Task: estimate the ML-r2SCAN+U result for the (110) surface of Y2ReO5 in I4/m.
Answer: surface energy σ 1.17 J/m2

Q: What does ML-r2SCAN+rVV10 give for amorphous Sr72Si17H11 at 1.971 g/cm³ (remark: a learned potential made the glass)?
A: The modulus of elasticity in tension is 23.9 GPa.

Task: estimate the ML-HSE06 result for the (40-1) surface of Ga2Ti2O7 in C2/m (from the bulk band edges).
Answer: VBM depth below vacuum 8.79 eV

Task: estimate the ML-r2SCAN+rVV10 result for ScVO4(101) covered by PbS(100) (remark: this method failed a lab check).
Answer: separation work 0.55 J/m2